Predictions of a model fitted to DFT for real and hypothetical materials (not calculations)

| Crystal | Space group | Functional | Total (electronic + ionic) dielectric constant |
|---|---|---|---|
| Al2Ba4O11Si2 | P-1 | ML-DFT (r2SCAN) | 11 |
| La2Se4Sr | I-42d | ML-r²SCAN and r²SCAN+rVV10 | 19 |
| SrMgF4 | P21 | ML-DFT (r2SCAN) | 9 |
| LiO2Tl3 | C2/m | ML-r²SCANh | 21 |
| Ta2O5 | C2/c | ML-DFT (r2SCAN) | 32 |
| BaPb2Se2Te | P-3m1 | ML-DFT (r2SCAN) | 77 |
| Ag2O4RbV | I-42m | ML-r²SCAN+U | 9 |
| lanthanum diselenide | P21/c | ML-r²SCAN and r²SCAN+rVV10 | 25 |